Estimates for ideal, clean interfaces

Formula & Theory & Remark & Interface separation energy [J/m^2] \\
\hline
Fm-3m Cu(110) covered by Cmcm ZrSi2(021) & ML-estimated r²SCAN+rVV10 & - & 2.95 \\
Pmn21 Te2SO7(010) covered by Pm-3m SrMg(110) & ML-estimated r²SCAN+rVV10 & this method failed a lab check: work of separation & 1.27 \\
R-3m Ba2PCl(01-12) covered by R-3m NaInS2(10-14) & ML-estimated r²SCAN+rVV10 & - & 0.46 \\
P3121 B2O3(01-11) covered by Fd-3m C(111) & ML-estimated r²SCAN+rVV10 & - & 1.02 \\
Pnma SrCaSi(001) covered by R-3m Sb2Te2Se(0001) & ML-estimated r²SCAN+rVV10 & - & 0.77 \\
I41/amd YPO4(110) covered by P4/nmm AcOBr(001) & ML-estimated r²SCAN+rVV10 & - & 0.33 \\
I-42m V3S(110) on F-43m ScAuSn(110) & ML-estimated r²SCAN+rVV10 & this method failed a lab check: work of separation & 2.43 \\
Immm LiC(011) covered by Im-3m W(110) & ML-estimated r²SCAN+rVV10 & this method failed a lab check: work of separation & 1.97 \\
I4/mcm W5Si3(101) covered by Fd-3m NdPt2(111) & ML-estimated r²SCAN+rVV10 & - & 3.91 \\
F-43m InAs(110) covered by P4/mbm Hf3Si2(110) & ML-estimated r²SCAN+rVV10 & this method failed a lab check: work of separation & 2.62 \\
P63/mmc Zn(10-10) covered by P63/mmc Er(0001) & ML-estimated r²SCAN+rVV10 & - & 2.57 \\
Fm-3m SrSe(100) covered by Im-3 IrSb3(110) & ML-estimated r²SCAN+rVV10 & - & 0.74 \\
Pbcm TlF(100) covered by P-3m1 TiSe2(0001) & ML-estimated r²SCAN+rVV10 & this method failed a lab check: work of separation & 0.31 \\
Fd-3m LaNi2(110) on Pca21 HfO2(110) & ML-estimated r²SCAN+rVV10 & this method failed a lab check: work of separation & 2.23 \\
F-43m AlSb(111)A covered by Pm-3m HoHg(111) & ML-estimated r²SCAN+rVV10 & this method failed a lab check: work of separation & 2.13 \\
P4/ncc Sr3SiO5(101) covered by C2/c Y2SiO5(10-1) & ML-estimated r²SCAN+rVV10 & - & 1.51 \\